Machine-learning estimates, not calculations

film of PbS(110) (Fm-3m) on Ca2ZnN2(001) (I4/mmm) by estimated r2SCAN+rVV10 -> interface separation energy 0.75 J/m^2
film of TaSb2(20-1) (C2/m) on FeAl3Si2(100) (Pbcn) by estimated r2SCAN+rVV10 -> interface separation energy 1.61 J/m^2
film of Pd(111) (Fm-3m) on BaSiF6(11-20) (R-3m) by estimated r2SCAN+rVV10 (remark: this method failed a lab check: work of separation) -> interface separation energy 0.42 J/m^2
Fm-3m ThGe(100) on I41/amd YVO4(110) by estimated r2SCAN+rVV10 (remark: this method failed a lab check: work of separation) -> interface separation energy 1.05 J/m^2